Estimates for ideal, clean interfaces

surrogate r2SCAN+rVV10 run on Pm-3m PaIr3(111) on Im-3m Na(111) finished: work of separation = 1.9 J m-2
surrogate r2SCAN+rVV10 run on film of germanium(111) on zinc selenide (110) finished: work of separation = 0.9 J m-2
surrogate r2SCAN+rVV10 run on film of hexagonal niobium nitride (10-10) on YNiSb(110) (remark: this method failed a lab check: work of separation) finished: work of separation = 1.8 J m-2
surrogate r2SCAN+rVV10 run on film of monoclinic molybdenum dioxide (10-1) on BaAg2(011) finished: work of separation = 1.4 J m-2
surrogate r2SCAN+rVV10 run on Fm-3m Al(100) on Fm-3m NbC(100) finished: work of separation = 1.7 J m-2
surrogate r2SCAN+rVV10 run on Pm-3m Ti3AlC(100) on P63/mmc Lu(0001) finished: work of separation = 3.2 J m-2
surrogate r2SCAN+rVV10 run on film of HfIr3(110) on lithium antimonide (110) (remark: this method failed a lab check: work of separation) finished: work of separation = 2.7 J m-2
surrogate r2SCAN+rVV10 run on film of lanthanum monoselenide (100) on terbium nitride (100) (remark: this method failed a lab check: work of separation) finished: work of separation = 1.1 J m-2
surrogate r2SCAN+rVV10 run on film of strontium tungstate (112) on calcium tungstate (001) finished: work of separation = 0.9 J m-2
surrogate r2SCAN+rVV10 run on film of tantalum carbide (100) on niobium ditelluride (10-1) finished: work of separation = 0.6 J m-2
surrogate r2SCAN+rVV10 run on film of Sr2Ru3O10(100) on Ca3SiO(110) (remark: this method failed a lab check: work of separation) finished: work of separation = 3.2 J m-2
surrogate r2SCAN+rVV10 run on film of rock-salt niobium nitride (100) on indium antimonide (100) (remark: this method failed a lab check: work of separation) finished: work of separation = 0.9 J m-2